# Neural-network predictions for materials that may not exist (not simulated directly)

Ti7TeP3C2 (P-3) by ML-r2SCAN → average volume per atom 15 Å3/atom
CaVS3 (P63/mmc) by ML-r2SCAN → current spin polarization 87 %